Approximate values from a learned model for real and hypothetical materials:

1. NdScNi in Pnma: ML-r²SCAN incompressibility K 64 GPa
2. Cs3La6CuAg3 in Cm: ML-r²SCAN incompressibility K 14 GPa
3. NbIr3Ti2 in P4/mmm: ML-r²SCAN incompressibility K 259 GPa
4. Ba2IrO3F in R3c: ML-r²SCAN incompressibility K 88 GPa